Estimates from a network trained on simulations (not first-principles results).

Calculations on the (001) facet of cesium boride (CsB₅) (Cmmm, No. 65) with ML-r2SCAN+rVV10 yield a surface energy σ of 0.50 J/m^2. With ML-r2SCAN+U, we obtain for the (0001) facet of CaFeMoSb₂(VO₄)₆ (R3, No. 146) a surface energy σ of 0.48 J/m^2. With ML-DFT (r2SCAN), we obtain for the (100) facet of Mg₅C₄Au (Pmma, No. 51) a surface energy σ of 0.85 J/m^2. With ML-DFT (r2SCAN), we obtain for the (100) facet of Sc₂₇CdCu₁₇ intermetallic (P1, No. 1) a surface energy σ of 1.42 J/m^2.